Q: What does ML-r2SCAN give for Pt3Cu3CrZnHf4 (Cmme)?
A: The highest plasma frequency is 3.45 eV.

Task: estimate the ML-r2SCAN+rVV10 result for RhNi5Te12 (C2/m).
Answer: highest plasma frequency 3.35 eV